ML estimates:

Task: estimate the ML-DFT-r2SCAN result for Ho2GeO5 (space group P21/c).
Answer: stiffness coefficient c66 60.4 GPa

Q: What does ML-DFT-r2SCAN give for Na6LiAlCl10 (space group I41/a)?
A: The stiffness coefficient c66 is 15.1 GPa.